Properties predicted by machine learning for known or invented materials.

According to ML-r2SCAN, Os4Co4Sc (P4_2/nmc) has a FM stabilisation energy against the most favourable competing order of -7 meV per magnetic atom. According to ML-r2SCAN, MnY6Sb2 (P-62m) has a Young's modulus of 93 GPa. At the ML-r²SCAN+U+rVV10 and HSE06 level, Rb6Li3U3Mo2I9Cl18 (P63/mmc) shows a frequency of the highest polar LO mode of 354 cm^-1. According to ML-r2SCAN, NbAlZn2O6 (P2_1/c) has an average sound speed v_avg of 4.78 km/s. At the ML-r2SCAN level, AuLa4NaO8 (Cmmm) shows a c-axis hole mass m_h,c of 2.90 m₀. According to ML-r2SCAN, ordered Sr0.2Ca0.8Au (P4/mmm) has a R(450 nm) of 36.3 %. At the ML-r²SCAN+rVV10 shifted to the HSE06 gap level, AsHF6 (P-1) shows a direct contribution to the absorption coefficient at 589 nm of 0.0 per μm. At the ML-r2SCAN level, MnLaGeN (P4/nmm) shows a Debye temperature θ_D of 383 K. At the ML-r2SCAN level, Ti3ScLaSeN3 (I4/mmm) shows an elastic stiffness C33 of 210 GPa. At the ML-r²SCAN+U level, MnZnSnSb2O8 (P1) shows a spontaneous magnetization of 0.003 T. According to ML-r2SCAN, Sn2Be3P2O12 (Pc) (at 300 kelvin) has a lattice thermal diffusivity (D_lat) of 3.31 mm²/s. At the ML-r2SCAN level, Mg4LaCa3 (P4/mmm) shows a cohesive energy E_c of 2.19 eV/atom.